Values estimated by a neural network for real and hypothetical materials (not simulated directly):

compound, space group, case, method, remark, result
MgIn2SnO6 (magnesium indium tin oxide), R3, -, ML-r2SCAN, -, ε_elec from r2SCAN 4.0
NaLa2NbO6 (sodium lanthanum niobium oxide), C2/m, -, ML-r2SCAN, -, ε_elec from r2SCAN 4.1
C3H5N7O2, Cc, -, ML-r²SCAN+rVV10, -, effective mass of electrons 11 m_e
Mg4BeSe5 (magnesium beryllium selenide), R3m, (11-20)-oriented surface, ML-r2SCAN, -, surface energy γ 0.5 J m⁻²
interface of InAs1−xPx (x = 0.5625) with In0.75Al0.25As0.625P0.375 on a (001) In0.75Al0.25As substrate, -, -, ML-HSE06+SOC, this method failed a lab check, CBO (second layer relative to the first layer) 0.2 eV
In0.5Ga0.5As0.9375Sb0.0625/Hg0.0625Cd0.9375S on InP(001), -, -, ML-HSE06+SOC, this method failed a lab check, VBO (first layer relative to the second layer) 1.4 eV
melt-quenched amorphous La2O3-SiO2-Al2O3 (molar ratio 31.6:49.6:18.8), -, -, ML-r2SCAN, a learned potential made the glass, ΔE_f -3.4 eV atom⁻¹
melt-quenched amorphous Ta2O5-La2O3-TiO2 (molar ratio 45.4:22.7:31.9), -, -, ML-r2SCAN, a learned potential made the glass, static dielectric constant ε_0 22
CoPtSb, P213, (100) surface, ML-RPBE, -, ΔE_OH* (RPBE) 0.4 eV
Sc12InB2N15, P-1, -, ML-r2SCAN, without LO-TO splitting, maximum zone-center phonon frequency (no LO-TO splitting) 1075 cm-1
Hf2Hg3N, P-3m1, -, ML-r2SCAN, -, B_0 107 GPa
TlSr2TaO6 (thallium strontium tantalum oxide), R-3, (01-15)-oriented surface, ML-r2SCAN, -, surface energy γ 1.1 J m⁻²